Surrogate-model predictions

monoclinic hafnium oxide (#14), O_i-In_Hf complex by ML-HSE06 hybrid DFT → pair binding energy (neutral pair from neutral constituents, > 0 is attractive) 0.9 eV
beta-gallium oxide, F_i-Cl_O complex by estimated HSE06 hybrid DFT → pair binding energy (Cl_O• + F_i× ⇌ (Cl_O–F_i)•, > 0 is attractive) 0.27 eV
2H-molybdenum disulfide, V_S-Ni_Mo complex by estimated HSE06 hybrid DFT → pair binding energy (neutral pair from neutral constituents, > 0 is attractive) 0.82 eV
m-zirconia, Fe_Zr-Be_Zr complex by ML-HSE06 hybrid DFT (remark: shallow levels aren't counted) → (+2/+1) CTL above the VBM 0.5 eV
sinoite (disilicon dinitride oxide), Ti_Si-N_O complex by estimated HSE06 hybrid DFT (remark: shallow levels aren't counted) → (+1/0) CTL above the VBM 0.49 eV
β-silicon nitride, Zn_Si-Li_Si complex by ML-HSE06 hybrid DFT → pair binding energy (Li_Si× + Zn_Si× ⇌ (Li_Si–Zn_Si)×, > 0 is attractive) 1.29 eV
ceria (CeO2), V_Ce-Te_O complex by estimated HSE06 hybrid DFT (remark: shallow levels aren't counted) → (+6/+4) CTL above the VBM 0.31 eV
diamond-cubic Ge (Fd-3m), S on Ge's site next to interstitial Li by estimated HSE06 hybrid DFT → pair binding energy (EF at the CBM, > 0 is attractive) 0.65 eV
indium phosphide, Sr_In-Ga_In complex by surrogate HSE06 hybrid DFT → pair binding energy (Ga_In× + Sr_In• ⇌ (Ga_In–Sr_In)•, > 0 is attractive) 0.22 eV
α-alumina, S_O-As_O complex by ML-predicted HSE06 hybrid DFT → pair binding energy (As_O•• + S_O• ⇌ (As_O–S_O)•••, > 0 is attractive) 1.77 eV
low quartz (silica), K_i-F_O complex by ML-HSE06 hybrid DFT → pair binding energy (F_O′ + K_i′ ⇌ (F_O–K_i)′′, > 0 is attractive) 0 eV
4H-silicon carbide, In_C-C_Si complex by ML-HSE06 hybrid DFT (remark: shallow levels aren't counted) → (0/-1) CTL above the VBM 1.9 eV
aluminum nitride, Si_Al-As_N complex by ML-predicted HSE06 hybrid DFT → pair binding energy (As_N× + Si_Al′ ⇌ (As_N–Si_Al)′, > 0 is attractive) 1.28 eV
HZO (#7), Na_i-N_O complex, alloy in an ordered configuration by ML-HSE06 hybrid DFT → pair binding energy (N_O′ + Na_i• ⇌ (N_O–Na_i)×, > 0 is attractive) 0.3 eV
gallium phosphide, interstitial As diffusion, +3 charge state by estimated r2SCAN meta-GGA → migration barrier 1.54 eV
rhombohedral lanthanum aluminate (#167), F_i-Zn_La complex by estimated HSE06 hybrid DFT → pair binding energy (Zn_La′ + F_i′ ⇌ (Zn_La–F_i)′′, > 0 is attractive) 0.27 eV
silicon, Li_i-Pd_Si complex by surrogate HSE06 hybrid DFT → pair binding energy (Pd_Si× + Li_i• ⇌ (Pd_Si–Li_i)•, > 0 is attractive) 0.32 eV
zircon-type ZrSiO4 (#141), interstitial In diffusion, +1 charge state by ML-r2SCAN meta-GGA → migration barrier 0.24 eV
CuAu-I ordered InGaAs2 (P-4m2), F on As's site next to Hf on In's site, an ordered alloy by estimated HSE06 hybrid DFT → pair binding energy (EF at midgap, > 0 is attractive) 0.08 eV
bixbyite indium oxide, S_O-Re_In complex by ML-predicted HSE06 hybrid DFT → pair binding energy (Re_In••• + S_O× ⇌ (Re_In–S_O)•••, > 0 is attractive) 0.03 eV
wurtzite GaN (P63mc), interstitial Be next to interstitial Ga by ML-HSE06 hybrid DFT (remark: shallow levels aren't counted) → (+5/+3) CTL above the VBM 1.27 eV
zinc selenide, interstitial P diffusion, neutral by ML-predicted r2SCAN meta-GGA → migration barrier 0.75 eV
bixbyite Sc₂O₃, complex formed by a Mg-for-Sc substitution and a Na-for-Sc substitution by ML-predicted HSE06 hybrid DFT → pair binding energy (EF at midgap, > 0 is attractive) -0.42 eV
gallium arsenide, Be_i-Zn_Ga complex by ML-predicted HSE06 hybrid DFT → pair binding energy (Zn_Ga′ + Be_i•• ⇌ (Zn_Ga–Be_i)•, > 0 is attractive) 0.94 eV
zinc-blende SiGe, Cr_i-H_Si complex, alloy in an ordered configuration by surrogate HSE06 hybrid DFT (remark: shallow levels aren't counted) → (0/-1) CTL above the VBM 0.33 eV
zinc telluride, interstitial Pt diffusion, neutral by estimated HSE06 hybrid DFT → migration barrier 0.64 eV
hexagonal lanthanum oxide (#164), V_O-mediated I_O diffusion, +1 charge state by estimated r2SCAN meta-GGA → migration barrier 2.88 eV
HfSiO4 (I41/amd), C on Hf's site next to Y on Hf's site by estimated HSE06 hybrid DFT (remark: shallow levels aren't counted) → (-1/-3) CTL above the VBM 5.07 eV
fluorite-type cobalt disilicide (#225), V_Si-mediated Nb_Si diffusion by ML-r2SCAN meta-GGA → migration barrier 2.11 eV
anatase titanium dioxide (#141), H_i-Co_i complex by estimated HSE06 hybrid DFT → pair binding energy (Co_i••• + H_i• ⇌ (Co_i–H_i)••••, > 0 is attractive) -0.15 eV
sphalerite (zinc sulfide), O_i-Mn_i complex by ML-estimated HSE06 hybrid DFT → pair binding energy (Mn_i•• + O_i× ⇌ (Mn_i–O_i)••, > 0 is attractive) 0.72 eV
MgO (Fm-3m), B on Mg's site next to interstitial Cl by ML-estimated HSE06 hybrid DFT (remark: shallow levels aren't counted) → (+2/+1) CTL above the VBM 2.49 eV